Estimates, from a fitted model

Columns: ML-estimated energy gap [eV]; ML-estimated melting point T_m [kelvins]; ML-estimated compression modulus [GPa]; ML-estimated formation enthalpy per atom [eV/atom]; ML-estimated static dielectric constant
rhombohedral KGeI3 (potassium germanium iodide) [R3m, #160]: 1.8 657 13 -0.9 14.4
YWN3: 2.0 1886 90 -1.1 18.8
TiTe0.4TlSe1.6: 0.49 1231 42 -0.9 39.0
Sn3P1.98S0.02O8: 3.7 929 22 -2.0 13.0
Ba2Ta6NiO18: 3.5 2025 160 -3.1 41.0
RbGe0.72Pb0.28Br3: 2.3 664 15 -1.3 15.2
In4 La1 Na1 Se8: 1.8 1165 41 -1.0 16.1
InAs0.81Sb0.19: 0.22 1036 57 -0.25 15.6
K2Rb4Se3 [C2/m]: 2.5 986 16 -1.3 6.2
Nb2.55Ta0.45O7: 3.4 1765 150 -2.9 43.6
SrTl2SiO6: 2.6 1492 110 -2.0 15.1
Na2BaGeTe1.2S2.8: 2.6 1176 29 -1.3 10.5
I0.98N0.02 [Cmce]: 1.2 353 8 0.06 5.8
Cd3 Ga2 S4 Te4 Zn2: 2.1 1217 46 -0.66 10.4
Ge1 In2 Mg1 P4: 1.9 1221 72 -0.38 11.6
KLiCdSe2 [P-3m1]: 2.3 1156 31 -1.2 10.3
hexagonal CsCaI3 (cesium calcium iodide) [P63/mmc, #194]: 5.1 910 13 -1.9 7.0
Ge0.1Pb0.9Se0.94S0.06: 0.27 1187 49 -0.47 231
Tl2Sn0.85As2S6Ge0.15: 1.7 733 24 -0.35 28.3
cubic BiCu1.03Mn5.97O12 [Im-3, #204]: 1.1 1529 170 -1.8 20.1
Cs2 Ge3 Hg1 Te8: 1.1 785 16 -0.42 12.2
Ag1 La1 O1 Te1: 2.3 1633 67 -2.1 19.6
Na1 S4 Tb1: 2.4 1154 48 -1.4 10.7
Ce1 Ga3 Na2 S2 Te5: 1.5 1034 26 -1.0 12.4
Sr0.5Ba0.5Tl2O4: 1.9 1443 110 -1.5 19.0
Eu1 Li2 Se4 Sn1: 2.0 1169 35 -1.3 11.7
Cl1 Fe1 P2 S4: 2.0 761 22 -0.50 8.2
Fe5 Ge2 Se7: 0.64 1112 41 -0.38 21.8
Ge1 Li2 Mg1: 0.9 1178 43 -0.42 21.0
CsTa3(IrO6)2: 1.5 1724 130 -2.3 28.1
In4S7Sn: 2.0 1145 41 -0.67 28.2
Ag2 Ga2 S6 Si1: 3.1 1139 48 -0.72 9.1